Task: estimate the ML-r2SCAN+D3 result for a-As41S48Se11 (remark: a learned potential made the glass).
Answer: formation energy -0.04 eV/atom

Q: What does ML-HSE06 give for the (1 0 0) surface of Bi2O3 (bismuth sesquioxide) in No. 15 (from the bulk band edges)?
A: The ionization energy is 5.47 eV.

Task: estimate the ML-r2SCAN result for Cd(O2)4 in I4/m.
Answer: predicted band gap 0.25 eV

Task: estimate the ML-r2SCAN result for RbBi(SeO3)2 in No. 62.
Answer: mean electron effective mass 1.27 m_e

Q: What does ML-r2SCAN give for the (1 0 0) surface of GaMo2Fe2Ru4Zn2Sb in No. 139?
A: The work function is 4.57 eV.

Q: What does ML-r2SCAN+U, with HSE06's ε∞ give for ZrTi4Pt3O16 in No. 7?
A: The static dielectric constant is 30.3.

Task: estimate the ML-r2SCAN result for MgSiN2 (magnesium silicon nitride) in No. 122.
Answer: mean electron effective mass 0.43 m_e

Q: What does ML-HSE06 give for langbeinite (sulfate of potash magnesia) (remark: without LO-TO splitting)?
A: The highest zone-center phonon frequency is 1264 cm-1.

Task: estimate the ML-r2SCAN+rVV10 result for Ti-terminated Ti2SnC(0001) with an Au(001) overlayer (remark: this method failed a lab check).
Answer: work of separation 4.49 J/m²

Task: estimate the ML-HSE06 with spin–orbit coupling result for the InxGa1−xAs (x = 0.3125)/ZnTe interface, strained to InP (001) (remark: this method failed a lab check).
Answer: electron barrier from the first layer into the second 1.35 eV

Q: What does ML-r2SCAN with HSE06 band edges give for LaZn on α-Ga2O3(0001) (remark: this method failed a lab check)?
A: The electron barrier is 0.00 eV.

Q: What does ML-r2SCAN+rVV10 give for a-Ta0.6H0.4 (mass density 1.882 g cm⁻³) (remark: a learned potential made the glass)?
A: The formation energy is -0.04 eV/atom.

Task: estimate the ML-r2SCAN result for W3Be4B4 in Immm.
Answer: phonon-limited resistivity at 300 K 17.7 μΩ cm

Task: estimate the ML-r2SCAN result for the a-HfO2/FePb interface (remark: a learned potential made the glass).
Answer: unrelaxed work of separation 0.18 J/m²

Q: What does ML-r2SCAN give for Mg2SnS3 in Cmc21?
A: The electronic permittivity is 5.33.

Task: estimate the ML-DD-RSH-CAM with spin-orbit coupling result for Hf2ZrO6 in Pbcn.
Answer: predicted band gap 7.35 eV